Surrogate-model predictions (not first-principles results)

| formula | theory | result |
|---|---|---|
| ScP/BP (001) contact | ML-r2SCAN | interfacial energy 1.52 J/m² |
| Os(0001) on MgF2(100) (rutile structure) | ML-r2SCAN+rVV10 with HSE06 band edges | electron barrier height 3.25 eV |